Surrogate-model predictions for possibly hypothetical materials (not first-principles results)

ML-r²SCAN run on LaCu₂/AlN(0001̄) Schottky junction finished: interfacial energy σ = 1.4 J/m²
ML-r2SCAN+rVV10 run on monoclinic CuMnInTe₃ [Cm] finished: rigidity modulus = 16 GPa
ML-r²SCAN run on orthorhombic CaPbTi₂O₆ [Pmc2₁] finished: optical dielectric constant = 6.1
ML-GGA-PBEsol run on Mn3Re8Si5 [Pm-3m] finished: ρ(300 K) = 45 μΩ-cm
ML-r2SCAN+rVV10 run on single-layer α-In₂Se₃ (tetrahedral In down) contacted by Ca₂N finished: unrelaxed work of separation W_sep = 3.1 J/m²
ML-HSE run on In2Ga4O9 [Fdd2] finished: optical dielectric constant = 3.7
ML-r²SCAN run on Zn2AuVS4 [I-42m] finished: εs = 14
ML-r2SCAN+rVV10 run on face-centered cubic Pd(111)/cubic Xe(111) (remark: this method failed a lab check) finished: work of separation = 0.3 J/m²
ML-HSE run on SmZrCl7 [P21] finished: optical dielectric constant = 3.2
ML-r2SCAN+U run on tetragonal PPdWN₉O₅ [P4̄2₁m] finished: electron effective mass = 8 m₀
ML-r2SCAN with HSE06 band edges run on orthorhombic ordered Ga₀.₂₅Al₀.₇₅N [Pmn2₁], substitutional iron impurity at the gallium site (remark: further charges may be stable) finished: E(+1/0) - E_VBM = 0.7 eV
ML-r²SCAN run on LaSb7O19 [P-6c2] finished: optical dielectric constant = 3.8
ML-r2SCAN+rVV10 run on amorphous Se₄Ta₂Te₉₄ (remark: a learned potential made the glass) finished: ρ = 5.7 g cm⁻³
ML-RPBE run on MgAs3 [Pmmm], (100) surface finished: adsorption energy of atomic hydrogen at the GGA-RPBE level = 0.3 eV
ML-r2SCAN+U run on monoclinic SrMn₂InCl₆F₅ [P2₁/c] finished: predicted band gap = 1.2 eV
ML-r²SCAN run on triclinic Y₂GeS₅ [P1] (remark: without LO-TO splitting) finished: highest optical phonon frequency at Γ = 415 cm-1
ML-r2SCAN and r2SCAN+rVV10 run on monoclinic C₁₀H₁₂Nd₂S₁₄ [Cc] finished: εs = 5.4
ML-r2SCAN+U run on orthorhombic MgNiGeO₄ [Pnma], (1 0 0) surface plane finished: ionization energy = 5.7 eV
ML-r2SCAN+rVV10 with HSE06 band edges run on cubic spinel ZnAl₂S₄(110) on monoclinic Cu₂GeS₃(010) finished: ΔEv (ZnAl₂S₄ relative to Cu₂GeS₃) = -1.7 eV
ML-HSE06 with spin–orbit coupling run on Hg0.3125Zn0.6875S/Al0.1875Ga0.8125P on GaAs(001) (remark: this method failed a lab check) finished: ΔEc (Al₀.₁₈₇₅Ga₀.₈₁₂₅P relative to Hg₀.₃₁₂₅Zn₀.₆₈₇₅S) = 0.5 eV
ML-r²SCAN run on monoclinic In₇₂O₇₁N₂₄Se [Cm] finished: predicted band gap = 0.6 eV
ML-HSE06 with spin–orbit coupling run on In₀.₂₅Ga₀.₇₅As₀.₄₃₇₅P₀.₅₆₂₅/Mg₀.₆₈₇₅Hg₀.₃₁₂₅S heterojunction, pseudomorphic on GaAs(001) (remark: this method failed a lab check) finished: ΔEc (Hg₀.₃₁₂₅Mg₀.₆₈₇₅S relative to In₀.₂₅Ga₀.₇₅As₀.₄₃₇₅P₀.₅₆₂₅) = -0.4 eV
ML-r2SCAN+rVV10 run on amorphous Si74Ca14Ti8P4 oxide (remark: a learned potential made the glass) finished: energy of formation ΔEf = -3.0 eV per atom
ML-r2SCAN+rVV10 run on Pt₃Sn(111) on a ZrO2-terminated BaZrO₃(001) substrate (remark: this method failed a lab check) finished: work of separation = 1.2 J/m²
ML-r²SCAN run on rhombohedral CoGa₃(BO₃)₄ [R3̄] finished: electron effective mass = 13 m₀
ML-r2SCAN+rVV10 run on tetragonal RbPd₂Se₃ [P4/nmm] finished: rigidity modulus = 12 GPa
ML-r²SCAN run on tetragonal PrPd₂Ga₂ [P4/nmm], (1 0 2) surface plane finished: surface energy per unit area = 1.2 J/m²
ML-r2SCAN+rVV10 run on Cd(0001) on a BaO-terminated BaZrO₃(001) substrate (remark: this method failed a lab check) finished: work of separation = 0.6 J/m²
ML-r2SCAN+rVV10 run on triclinic Sn₂HOBr [P1], at a temperature of 300 K finished: lattice thermal conductivity without isotope scattering = 1.2 W/mK
ML-r²SCAN run on tetragonal Ba₂RhPtGe [P4/nmm] finished: formation energy from the elements = -0.8 eV per atom
ML-r2SCAN+rVV10 run on single-layer GeSe contacted by Mo(110) finished: unrelaxed work of separation W_sep = 4.1 J/m²
ML-HSE run on Cu2Sn3O8 [C2/m] finished: optical dielectric constant = 3.9